Estimated by a model fitted to DFT

| Formula | Space group | Case | Method | Remark | Result |
|---|---|---|---|---|---|
| 3C-silicon carbide | F-43m | interstitial vanadium diffusion, 4+ charge state | ML-estimated r²SCAN | - | migration barrier 2.88 eV |
| Al2O3 | - | diffusing Fe interstitials carrying total charge +1, corundum | estimated HSE06 | - | rate-limiting migration barrier 2.68 eV |
| wurtzite AlN | P63mc | extra, interstitial C atom beside Sc at an Al site | ML-predicted HSE06 | - | energy gain upon Sc_Al(0) + C_i(+4) → Sc_Al–C_i(+4) 0.17 eV |
| zincite (ZnO) | - | Hf_Zn-In_Zn pair | estimated HSE06 | - | binding energy when E_F lies at mid-gap -0.87 eV |
| polar orthorhombic HfO2 | - | Lu occupying one Hf site in the first coordination shell of substitutional C on the Hf site | surrogate HSE06 | shallow levels aren't counted | +2/+1 level below the conduction band minimum 5.4 eV |
| 2H-WSe2 | - | complex of silver replacing a tungsten atom and a strontium atom occupying a tungsten site | ML-predicted HSE06 | - | energy gain upon Ag_W(0) + Sr_W(-1) → Ag_W–Sr_W(-1) 1.31 eV |
| bulk 2H-MoS2 | - | N_S-Sr_Mo pair | surrogate HSE06 | shallow levels aren't counted | position of the 0/-1 level above the VBM 0.31 eV |
| CdTe | - | Pd_int with charge +1, zinc-blende | estimated r2SCAN | - | diffusion barrier 0.36 eV |
| cubic Y2O3 | Ia-3 | Y vacancy beside Nb substituting for Y | ML-estimated HSE06 | - | reaction energy gain for Nb_Y(+1) + v_Y(-3) → Nb_Y–v_Y(-2) 1.22 eV |
| ZB GaAs | - | first-neighbour pair formed by a single Sc atom replacing Ga and the Ge-on-Ga substitution | estimated HSE06 | - | binding energy (positive if they attract) (between neutral defects) 0.01 eV |
| zinc-blende ZnS | - | I_S-V_S pair, q = +1 | ML-estimated HSE06 | - | rate-limiting migration barrier 2.7 eV |
| α-quartz SiO2 | - | H_i-K_i pair | surrogate HSE06 | - | equilibrium binding energy at mid-gap -0.63 eV |
| zinc-blende InP | - | vacancy on the P sublattice directly beside the F interstitial | surrogate HSE06 | shallow levels aren't counted | E(+2/0) − E_VBM 0.43 eV |
| rutile GeO2 | - | interstitial Ni adjacent to interstitial Cl | ML-predicted HSE06 | shallow levels aren't counted | ε(+3/+2) referenced to the valence band edge 1.55 eV |
| monoclinic ZrO2 | - | nearest-neighbor pair of an extra, interstitial Be atom and Ti at a Zr site | estimated HSE06 | shallow levels aren't counted | transition level for -1/-2 relative to the VBM 5.16 eV |
| zinc-blende GaP | - | complex of C on the Ga site and Ca replacing a Ga atom | ML-predicted HSE06 | - | neutral-state association energy 2.51 eV |